compound; space group; case; method; isotopically pure average lattice thermal conductivity at 300 K (r2SCAN, BTE) [W/m·K]
BaZr₂Ti₄O₁₃; No. 12; temperature: 300; ML-r2SCAN; 2.7